| Formula | Space group | Case | Theory | Remark | Result |
|---|---|---|---|---|---|
| CaMgTe2 | R-3m | - | ML-r²SCAN and r²SCAN+rVV10 | - | static dielectric constant 15 |
| Ni2MgTeO6 | Fm-3m | - | ML-r2SCAN | - | bulk modulus 175 GPa |
| W–β-Ga2O3(100) interface | - | - | ML-r²SCAN with HSE06 band edges | this method failed a lab check | electron barrier 0.3 eV |
| amorphous SiO2/HfO2 stack with an oxide layer whose cations are 75% samarium and 25% zirconium | - | - | ML-r2SCAN | a learned potential made the glass; this method failed a lab check; the HfO2 is largely crystalline | threshold shift -0.40 V |
| Mg2NbAlInCu | C2/m | - | ML-r2SCAN | - | plasma frequency 3.3 eV |
| Y4Mg2C | Cm | - | ML-r2SCAN | - | bulk modulus 49 GPa |
| CaGe2O5 | Pbam | - | ML-r²SCAN, quasi-harmonic to first order | - | mean linear thermal expansion at 300 K by r2SCAN 7 10⁻⁶/K |
| Zr2Cr20Fe10P19 | P-1 | - | ML-r2SCAN | - | formation energy -0.5 eV per atom |
| amorphous Si0.31Te0.25Se0.44 | - | - | ML-HSE06 | a learned potential made the glass | estimated gap without tail states 2.4 eV |
| MgAl2TiN4 | Pmn2_1 | (120) slab | ML-r2SCAN | - | surface energy 2.0 J/m² |
| SiTeS | Pnnm | - | ML-HSE06 | - | estimated band gap 2.3 eV |
| Y2Hf4Al3N3 | Cmcm | - | ML-r2SCAN | - | bulk modulus 142 GPa |